ML-r2SCAN+rVV10 predicts that amorphous (La₂O₃)₀.₇₃₉(ZrO₂)₀.₁₅₇(HfO₂)₀.₁₀₄ (remark: a learned potential made the glass) has a dens. of 6.35 g/cm^3.
ML-r2SCAN+rVV10 predicts that amorphous (SnO₂)₀.₇₇(GeO₂)₀.₁₃(ZnO)₀.₁ (remark: a learned potential made the glass) has a dens. of 6.25 g/cm^3.
ML-r2SCAN+rVV10 gives amorphous Ag38Te52Se10 (remark: a learned potential made the glass) a dens. of 7.11 g/cm^3.
ML-r2SCAN+rVV10 predicts that amorphous Mo35Si33B32 oxide (remark: a learned potential made the glass) has a dens. of 3.12 g/cm^3.
ML-r2SCAN+rVV10 predicts that amorphous Sn56Ge37Al7 oxide (remark: a learned potential made the glass) has a dens. of 5.56 g/cm^3.
ML-r2SCAN+rVV10 gives amorphous Si₀.₇₇Al₀.₁₉Y₀.₀₄O₀.₅₅N₀.₈₉ (remark: a learned potential made the glass) a dens. of 3.02 g/cm^3.
ML-r2SCAN+rVV10 gives amorphous (ZnO)₀.₆₈₁(HfO₂)₀.₁₉₉(In₂O₃)₀.₀₄₇(ZrO₂)₀.₀₇₃ (remark: a learned potential made the glass) a dens. of 6.65 g/cm^3.
ML-r2SCAN+rVV10 predicts that amorphous (Al₂O₃)₀.₃₈₉(SiO₂)₀.₄₁₃(Sc₂O₃)₀.₁₉₈ (remark: a learned potential made the glass) has a dens. of 3.06 g/cm^3.